# Predictions of a model fitted to DFT for real and hypothetical materials (not simulated directly)

orthorhombic Sn₂Sc₂La₂Se₉ [Pnma, #62] was studied in ML-r2SCAN+rVV10, where its energy separation between the two highest valence bands equals 0.00 eV. Within ML-r2SCAN+rVV10, C14H11N2LaO11 [P-1] is found to have an energy separation between the two highest valence bands of 0.03 eV. Within ML-r2SCAN+rVV10, rhombohedral Sr₂PH [R3̄m, #166] is found to have an energy separation between the two highest valence bands of 0.01 eV. Within ML-r2SCAN+rVV10, orthorhombic InCrSe₃ [Cmc2₁, #36] is found to have an energy separation between the two highest valence bands of 0.11 eV. monoclinic ZnNa₂Ge₂O₆ [Cc, #9] was studied in ML-r2SCAN, where its energy separation between the two highest valence bands equals 0.01 eV. monoclinic C₂₀H₈Cl₁₀O₄ [P2/c, #13] was studied in ML-r2SCAN+rVV10, where its energy separation between the two highest valence bands equals 0.01 eV. Within ML-r2SCAN, hexagonal GaNb₃O₉ [P6₃, #173] is found to have an energy separation between the two highest valence bands of 0.00 eV. monoclinic Pb₃(AsO₄)₂ (lead orthoarsenate) [C2/c, #15] was studied in ML-r2SCAN+rVV10, where its energy separation between the two highest valence bands equals 0.01 eV.